Output of a DFT surrogate for materials that may not exist (not calculations):

Calculations on HgAsSe3 (space group P2_1, #4) with ML-HSE06+D3 yield an estimated band gap in the presence of spin-orbit coupling of 1.6 eV.
With ML-DFT-r2SCAN, we obtain for Al4Ag4As4IrOs3 (space group F-43m) a Poisson's coefficient ν of 0.35.